Estimated by a model fitted to DFT

compound, space group, system, method, result
rhombohedral lanthanum aluminate, "R-3c, #167", tungsten-boron pair (W_La–B_La), surrogate HSE06, binding energy Eb for B_La′′ + W_La′′ ⇌ (B_La-W_La)′′′′ (isolated defects minus complex) 0.91 eV
β-Ga2O3, C2/m, interstitial H next to interstitial Mn, ML-HSE06, binding energy Eb for Fermi level at the host's own trapped hole's level (isolated defects minus complex) -0.87 eV
HfSiO4 (hafnium silicate), "I41/amd, #141", zinc-iron pair (Zn_Hf–Fe_Hf), ML-estimated HSE06, binding energy Eb for Fe_Hf• + Zn_Hf× ⇌ (Fe_Hf-Zn_Hf)• (isolated defects minus complex) 0.33 eV
2H-tungsten disulfide, "P63/mmc, #194", vacancy-cadmium pair (V_W–Cd_W), ML-estimated HSE06, binding energy Eb for EF = Ev + Eg/2 (isolated defects minus complex) 1.11 eV